# Approximate values from a learned model for materials that may not exist (not calculations)

* La3Ge (space group Pm-3n), neutral La vacancy, La-rich: ML-DFT (r2SCAN) formation energy 0.8 eV
* Hf2V3Pt (space group Pnma), neutral Hf vacancy, Hf-rich: ML-DFT (r2SCAN) formation energy 4.0 eV
* In₄O₃ (space group Pnnm, No. 58), neutral oxygen vacancy defect (Vac_O), O-rich: ML-r2SCAN+rVV10 formation energy 3.7 eV
* Be₃SeTe₂ (space group P3m1, No. 156), neutral beryllium vacancy defect (Vac_Be), Be-rich: ML-r2SCAN+rVV10 formation energy 2.2 eV